- monoclinic Al₃MgNa₂B₃O₁₁ (space group No. 15), calculated at 300 K: ML-DFT-r2SCAN lattice thermal conductivity (c) 2.5 W/(m K)
- orthorhombic Fe₃Ni₈P₃Pt₁₃ (space group No. 38): ML-DFT-r2SCAN reflectance (550 nm) 61 %
- Ba3Mg2Al (space group P4/mmm): ML-DFT-r2SCAN reflectance (650 nm) 53 %
- MnTiO4 (space group Imma): ML-r2SCAN+U and HSE06 birefringence 0.46